Formula & Symmetry & System & Method & Remark & Result \\
\hline
TiV$_{5}$Al$_{6}$ & C2/m & (131) surface plane & an ML model of the study of adsorption in HSE06+D4 (starting from r²SCAN's structures) & - & E$_{ads}$(H) from HSE06+D4 -1.15 eV \\
Ti$_{5}$Ge$_{2}$C$_{3}$ & P-3m1 & neutral Ge vacancy, germanium-rich environment & ML-DFT (r2SCAN) & - & formation energy E$_{f}$ 1.68 eV \\
YH & Cmcm & (110) surface & ML-r²SCAN+rVV10 & - & work function Φ 2.92 eV \\
amorphous Nb60Ti40 oxide & - & - & ML-r²SCAN+rVV10 & a learned potential made the glass & mass density ρ$_{m}$ 4.22 g/cc \\
boron in aluminum at 550 K & - & - & ML-DFT (r2SCAN) & - & grain-boundary segregation free energy ΔG$_{seg}$ -0.82 eV \\
CsNaN$_{2}$H$_{4}$S$_{2}$O$_{6}$ & P-1 & - & ML-DFT (r2SCAN) & without LO-TO splitting & maximum zone-center phonon frequency (no LO-TO splitting) 3500 cm^-1 \\
GaSb/Hg$_{0.5625}$Cd$_{0.4375}$Se heterojunction, (001) orientation, at the in-plane lattice constant of Hg$_{0.375}$Cd$_{0.625}$Te & - & - & ML-HSE06+SOC & this method failed a lab check & electron barrier from GaSb into Hg$_{0.5625}$Cd$_{0.4375}$Se -0.80 eV \\
film of P-3m1 Sc$_{2}$C(0001) on Pn-3m SiC$_{2}$N$_{4}$(110) & - & - & ML-r²SCAN+rVV10 & this method failed a lab check & work of interfacial separation 2.01 J m⁻² \\
BaF$_{2}$(111)–Bi(0001) interface & - & - & ML-r²SCAN+rVV10 with HSE06 band edges & - & φ$_{Bn}$ 3.86 eV \\
I4/mmm WSi$_{2}$(110)/I-42d AgGaTe$_{2}$(101) stack & - & - & ML-r²SCAN+rVV10 with HSE06 band edges & this method failed a lab check & φ$_{Bn}$ 0.57 eV \\
Na$_{3}$Hg$_{2}$SbS$_{6}$ & C2/m & (10-1) surface plane & ML-DFT (r2SCAN) & - & surface energy σ 0.26 J m⁻² \\
Mo in Pd at 600 K & - & - & ML-DFT (r2SCAN) & - & grain-boundary segregation free energy ΔG$_{seg}$ -0.17 eV \\
La$_{8}$Mg$_{3}$Sn$_{3}$B$_{2}$O$_{24}$ & C2/m & - & ML-DFT (r2SCAN) & - & high-frequency dielectric constant 4.14 \\
F-43m CdSe(110) on an Ia-3 AgSbF$_{6}$(110) substrate & - & - & ML-r²SCAN+rVV10 with HSE06 band edges & - & hole barrier from CdSe into AgSbF$_{6}$ 1.56 eV \\
ZrGa$_{2}$Ge & I-4m2 & - & ML-DFT (r2SCAN) & - & Drude plasma frequency 3.68 eV \\
amorphous Si37Sb17Te46 & - & - & ML-r²SCAN+rVV10 & a learned potential made the glass & Young's modulus E 26.0 GPa \\